Estimated by a model fitted to DFT

formula & symmetry & system & method & remark & result \\
\hline
gallium mononitride & - & Ga-site Mn adjacent to Ga-site Mn & estimated hybrid DFT (HSE06) & shallow levels aren't counted & transition level above valence band (+2/+1) 0.47 eV \\
HfZrO4 & Pc & Li on Zr's site next to interstitial Cr, an ordered alloy & ML-predicted hybrid DFT (HSE06) & shallow levels aren't counted & transition level above valence band (-1/-2) 3.66 eV \\
magnesium monoxide & - & Fe interstitial adjacent to O-site As & surrogate hybrid DFT (HSE06) & shallow levels aren't counted & transition level above valence band (0/-1) 5.43 eV \\
C & Fd-3m & Sr on C's site next to interstitial Mn & ML-predicted hybrid DFT (HSE06) & shallow levels aren't counted & transition level above valence band (0/-1) 3.47 eV \\
monoclinic zirconium oxide & - & Zr-site Si adjacent to Zr-site Li & surrogate hybrid DFT (HSE06) & shallow levels aren't counted & transition level above valence band (-1/-3) 1.83 eV \\
CuAu-I ordered In$_{0.5}$Ga$_{0.5}$As & - & Ga-site Ta adjacent to In-site P, alloy with ordered site occupancy & ML-hybrid DFT (HSE06) & shallow levels aren't counted & transition level above valence band (+2/+1) 0.44 eV \\
rhombohedral lanthanum aluminum oxide & - & H interstitial adjacent to La-site In & ML-hybrid DFT (HSE06) & shallow levels aren't counted & transition level above valence band (+1/-1) 4.28 eV \\
cubic indium sesquioxide & - & Mn interstitial adjacent to the K interstitial & estimated hybrid DFT (HSE06) & shallow levels aren't counted & transition level above valence band (+3/+2) 1.58 eV \\
zinc-blende GaP & F-43m & F on P's site next to a vacancy of P & estimated hybrid DFT (HSE06) & shallow levels aren't counted & transition level above valence band (+3/+2) 0.39 eV \\
quartz-type germanium oxide & - & Be interstitial adjacent to Ge-site Sn & estimated hybrid DFT (HSE06) & shallow levels aren't counted & transition level above valence band (+2/0) 4.01 eV \\
2H-tungsten(IV) sulfide & P6$_3$/mmc & O interstitial adjacent to W-site As & ML-hybrid DFT (HSE06) & shallow levels aren't counted & transition level above valence band (0/-1) 0.23 eV \\
monoclinic hafnium dioxide & - & C interstitial adjacent to Hf-site Ba & estimated hybrid DFT (HSE06) & shallow levels aren't counted & transition level above valence band (-1/-2) 3.51 eV \\
β-gallia & C2/m & O-site N adjacent to Ga-site As & ML-estimated hybrid DFT (HSE06) & shallow levels aren't counted & transition level above valence band (+1/-1) 3.67 eV \\
hexagonal lanthanum(III) oxide & P$\bar{3}$m1 & Li interstitial adjacent to La-site Sr & ML-estimated hybrid DFT (HSE06) & shallow levels aren't counted & transition level above valence band (+1/0) 0.46 eV \\
zirconium(IV) silicate & I4$_1$/amd & O-site F adjacent to Si-site Be & ML-predicted hybrid DFT (HSE06) & shallow levels aren't counted & transition level above valence band (0/-1) 1.14 eV \\
α-quartz SiO2 & P3221 & Te on O's site next to interstitial vanadium (V, which isn't a vacancy) & ML-predicted hybrid DFT (HSE06) & shallow levels aren't counted & transition level above valence band (+3/+2) 0.39 eV \\
alpha-aluminium oxide & R$\bar{3}$c & Ni interstitial adjacent to the Na interstitial & ML-estimated hybrid DFT (HSE06) & shallow levels aren't counted & transition level above valence band (+4/+3) 0.39 eV \\
4H-carborundum & - & C-site Zn adjacent to Si-site B & ML-predicted hybrid DFT (HSE06) & shallow levels aren't counted & transition level above valence band (-2/-3) 2.85 eV \\
α-beryllium monoxide & - & Fe interstitial adjacent to Be-site W & ML-hybrid DFT (HSE06) & shallow levels aren't counted & transition level above valence band (+5/+4) 1.16 eV \\
germanium & - & C interstitial adjacent to a substitutional Bi impurity & ML-estimated hybrid DFT (HSE06) & shallow levels aren't counted & transition level above valence band (0/-1) 0.63 eV \\
cubic Y2O3 & Ia-3 & I on O's site next to Si on Y's site & surrogate hybrid DFT (HSE06) & shallow levels aren't counted & transition level above valence band (+5/+4) 0.05 eV \\
diamond cubic Si & Fd-3m & Al on Si's site next to Pd on Si's site & ML-predicted hybrid DFT (HSE06) & shallow levels aren't counted & transition level above valence band (+1/0) 0.38 eV \\
disilicon dinitride oxide & Cmc2$_1$ & Si-site Sb adjacent to Si-site Cu & ML-estimated hybrid DFT (HSE06) & shallow levels aren't counted & transition level above valence band (0/-1) 1.99 eV \\
cubic Sc2O3 & Ia-3 & vacancy of O next to interstitial Be & ML-predicted hybrid DFT (HSE06) & shallow levels aren't counted & transition level above valence band (+1/0) 5.03 eV \\
β-Si3N4 & P63/m & Lu on Si's site next to interstitial C & ML-hybrid DFT (HSE06) & shallow levels aren't counted & transition level above valence band (-2/-3) 4.54 eV \\
wurtzite AlN & P63mc & I on N's site next to S on N's site & ML-estimated hybrid DFT (HSE06) & shallow levels aren't counted & transition level above valence band (+3/+1) 3.93 eV \\
InGaZnO4 & P2/m & Ta on In's site next to a vacancy of O, an ordered alloy & surrogate hybrid DFT (HSE06) & shallow levels aren't counted & transition level above valence band (+4/+2) 2.15 eV \\
zinc-blende ZnSe & F-43m & Al on Zn's site next to a vacancy of Se & ML-hybrid DFT (HSE06) & shallow levels aren't counted & transition level above valence band (+3/+1) 0.98 eV \\
2H-tungsten(IV) selenide & P6$_3$/mmc & Fe interstitial adjacent to W-site Mg & ML-predicted hybrid DFT (HSE06) & shallow levels aren't counted & transition level above valence band (+1/0) 0.14 eV \\
zinc-blende ZnS & F-43m & Ga on Zn's site next to interstitial O & surrogate hybrid DFT (HSE06) & shallow levels aren't counted & transition level above valence band (+1/-1) 1.43 eV \\
Cu2O & Pn-3m & Cl on O's site next to Sc on Cu's site & surrogate hybrid DFT (HSE06) & shallow levels aren't counted & transition level above valence band (+1/0) 1.41 eV \\
gallium(III) antimonide & - & Li interstitial adjacent to Ga-site Mo & ML-hybrid DFT (HSE06) & shallow levels aren't counted & transition level above valence band (+2/+1) 0.11 eV \\